Surrogate-model predictions

ML-predicted r²SCAN+rVV10 gives the hexagonal Nb₂GaC(0001)/bcc Li(111) interface a work of separation of 2.11 J m⁻².
ML-predicted r²SCAN+rVV10 predicts that the rhombohedral Ni₃Se₂(101̄1)/zinc-blende ZnTe(110) interface (remark: this method failed a lab check: work of separation) has a work of separation of 0.61 J m⁻².
ML-predicted r²SCAN+rVV10 predicts that Pbca HfO2(010) on Fm-3m LiBr(110) has a work of separation of 1.42 J m⁻².
ML-predicted r²SCAN+rVV10 predicts that the α-Ta(110)/tetragonal Ni₂B(110) interface has a work of separation of 5 J m⁻².